Estimates for ideal, clean interfaces

hexagonal Mg(10-10) with a cubic Laves phase YRh2(100) overlayer; ML-r2SCAN+rVV10; work per unit area to separate the interface into two free surfaces 2.76 J m⁻²
inverse perovskite K3AuO(110) with a face-centered cubic Pb(110) overlayer; ML-r2SCAN+rVV10 (remark: this method failed a lab check: work of separation); work per unit area to separate the interface into two free surfaces 0.62 J m⁻²
Pm-3m MgPd(111) on Fm-3m VH2(111); ML-r2SCAN+rVV10; work per unit area to separate the interface into two free surfaces 2.09 J m⁻²
cubic GaAs(111)A with a hexagonal CaAgP(10-10) overlayer; ML-r2SCAN+rVV10; work per unit area to separate the interface into two free surfaces 1.62 J m⁻²
CuPd(110)/C-terminated WC(0001) (tungsten carbide type) stack; ML-r2SCAN+rVV10 (remark: this method has passed no lab check, and failed one on pairs that react); reversible work per unit area to separate the interface into two free surfaces 4.38 J m⁻²
hexagonal Si3N4(10-10) with a CsCl-type TiRe(111) overlayer; ML-r2SCAN+rVV10 (remark: this method failed a lab check: work of separation); work per unit area to separate the interface into two free surfaces 3.51 J m⁻²
Pm-3m CoGa(110) on Pm-3m BaSnO3(110); ML-r2SCAN+rVV10 (remark: this method failed a lab check: work of separation); work per unit area to separate the interface into two free surfaces 1.61 J m⁻²
cubic Sr3SnO(100) with a 3C-Ag(100) overlayer; ML-r2SCAN+rVV10; work per unit area to separate the interface into two free surfaces 1.43 J m⁻²